Surrogate-model predictions

Task: estimate the ML-r²SCAN+rVV10 result for P42/nmc Nb4O5(100) on Cmmm Ta5B6(010).
Answer: work of interfacial separation 3.9 J/m2

Task: estimate the ML-r²SCAN+rVV10 result for YGe3(010) (Cmcm) grown on yttrium monosilicide (111) (Cmcm).
Answer: work of interfacial separation 2.3 J/m2

Q: What does ML-r²SCAN+rVV10 give for Ibam Ba2ZnSb2(110) on Cmcm La3TaO7(110)?
A: The work of interfacial separation is 1.1 J/m2.

Q: What does ML-r²SCAN+rVV10 give for Co2MnGa(110) (Fm-3m) grown on tantalum monoboride (010) (Cmcm)?
A: The work of interfacial separation is 5 J/m2.

Task: estimate the ML-r²SCAN+rVV10 result for P63/mmc Co(0001) on Cmcm CrB(021).
Answer: work of interfacial separation 5.5 J/m2

Q: What does ML-r²SCAN+rVV10 give for YPt2(111) (Fd-3m) grown on TmTl(111) (Pm-3m)?
A: The work of interfacial separation is 3.4 J/m2.

Task: estimate the ML-r²SCAN+rVV10 result for palladium monosilicide (101) (Pnma) grown on holmium monotelluride (100) (Fm-3m).
Answer: work of interfacial separation 1.7 J/m2

Task: estimate the ML-r²SCAN+rVV10 result for I4/mmm TiH2(101) on P63/mmc NbSe2(0001).
Answer: work of interfacial separation 1.1 J/m2

Task: estimate the ML-r²SCAN+rVV10 result for Fm-3m Cu(110) on P-3m1 SrZn2As2(0001) (remark: this method failed a lab check: work of separation).
Answer: work of interfacial separation 2.2 J/m2

Q: What does ML-r²SCAN+rVV10 give for vanadium pentoxide (001) (P21/m) grown on Li2PdO2(001) (Immm)?
A: The work of interfacial separation is 0.8 J/m2.

Task: estimate the ML-r²SCAN+rVV10 result for carbon(0001) (P63/mmc) grown on HoHg(100) (Pm-3m).
Answer: work of interfacial separation 1.4 J/m2

Q: What does ML-r²SCAN+rVV10 give for copper(111) (Fm-3m) grown on barium disilicate (100) (Pnma) (remark: this method failed a lab check: work of separation)?
A: The work of interfacial separation is 0.4 J/m2.

Q: What does ML-r²SCAN+rVV10 give for zirconium silicon sulfide (001) (P4/nmm) grown on silver(111) (Fm-3m)?
A: The work of interfacial separation is 0.9 J/m2.

Q: What does ML-r²SCAN+rVV10 give for tantalum(100) (Im-3m) grown on LaPb3(100) (Pm-3m)?
A: The work of interfacial separation is 2.2 J/m2.

Q: What does ML-r²SCAN+rVV10 give for zirconium monogermanide (001) (Pnma) grown on molybdenum ditelluride (0001) (P63/mmc) (remark: this method failed a lab check: work of separation)?
A: The work of interfacial separation is 0.6 J/m2.

Task: estimate the ML-r²SCAN+rVV10 result for Fd-3m LaPt2(110) on Pm-3m PrMg(110).
Answer: work of interfacial separation 2.7 J/m2